Estimated by a model fitted to DFT

With surrogate r2SCAN+rVV10, we obtain for Cs (110) on MoP (101̄1) an ideal work of separation of 1.1 J m-2. With surrogate r2SCAN+rVV10, we obtain for TaAs (101) on ε-GaSe (0001) (remark: this method failed a lab check: work of separation) an ideal work of separation of 0.3 J m-2. Calculations on NbIr₃ (111) on TaIr₃ (110) with surrogate r2SCAN+rVV10 yield an ideal work of separation of 5.1 J m-2. With surrogate r2SCAN+rVV10, we obtain for CoAl (110) on ZnGeAs₂ (110) (remark: this method failed a lab check: work of separation) an ideal work of separation of 2 J m-2. Calculations on TaN (101̄0) (P6̄m2) on Zn₂SiO₄ (213̄1) with surrogate r2SCAN+rVV10 (remark: this method failed a lab check: work of separation) yield an ideal work of separation of 1 J m-2. With surrogate r2SCAN+rVV10, we obtain for FeRh (111) on tetragonal MoO₂ (101) an ideal work of separation of 2.8 J m-2. With surrogate r2SCAN+rVV10, we obtain for Zr₃Te (100) on Al (100) an ideal work of separation of 2.7 J m-2. With surrogate r2SCAN+rVV10, we obtain for TaB₂ (101̄1) on Ta₂Si (211) an ideal work of separation of 3.9 J m-2. Calculations on NiSb₂ (010) on TiRu (100) with surrogate r2SCAN+rVV10 yield an ideal work of separation of 3 J m-2. Calculations on HfH₂ (101) on Na (100) with surrogate r2SCAN+rVV10 yield an ideal work of separation of 0.7 J m-2. Calculations on CuAu₃ (100) on LaRu₂ (100) with surrogate r2SCAN+rVV10 yield an ideal work of separation of 3.2 J m-2. Calculations on TaO₂ (101) on ZnSnF₆ (011̄2) with surrogate r2SCAN+rVV10 (remark: this method failed a lab check: work of separation) yield an ideal work of separation of 1.4 J m-2. Calculations on CdCN₂ (011̄2) on ZnO (112̄0) with surrogate r2SCAN+rVV10 yield an ideal work of separation of 0.7 J m-2. Calculations on NdHg (111) on TaAs₂ (201̄) with surrogate r2SCAN+rVV10 yield an ideal work of separation of 2.2 J m-2. With surrogate r2SCAN+rVV10, we obtain for Pm-3m HoMg(100) on C2/m NbAs2(20-1) an ideal work of separation of 3.1 J m-2. Calculations on Sr (101̄0) on Cu₃Sn (021) with surrogate r2SCAN+rVV10 yield an ideal work of separation of 1.9 J m-2.